Machine-learning estimates, not calculations

{"formula": "Pm-3m SrMg(110) on I-42d ZnCN2(110)", "xc": "estimated r2SCAN+rVV10", "remark": "this method failed a lab check: work of separation", "work of separation (WoS) [J/m^2]": 1.12}
{"formula": "hexagonal NiAs(10-10) grown on tetragonal TaAs(001)", "xc": "estimated r2SCAN+rVV10", "work of separation (WoS) [J/m^2]": 3.1}
{"formula": "cubic PtIn2(111) grown on orthorhombic V3B4(110)", "xc": "estimated r2SCAN+rVV10", "work of separation (WoS) [J/m^2]": 2.24}
{"formula": "hexagonal Ti2GaN(0001) grown on orthorhombic Al4CO4(110)", "xc": "estimated r2SCAN+rVV10", "remark": "this method failed a lab check: work of separation", "work of separation (WoS) [J/m^2]": 1.78}